Calculated results with some random noise added

| formula | symmetry | case | theory | remark | result |
|---|---|---|---|---|---|
| h-BN | P63/mmc | C on B's site next to interstitial H | approximate HSE | - | Eb for (C_B–H_i) (q = +2) from C_B (q = +1) + H_i (q = +1) (positive if bound) -0.77 eV |
| GaAs | - | defect pair of a gallium vacancy and indium at the gallium position | approximate HSE | In_Ga–v_Ga can rearrange into a lower defect; v_Ga can rearrange into a lower defect | Eb for Fermi energy at the conduction band edge (positive if bound) 0.18 eV |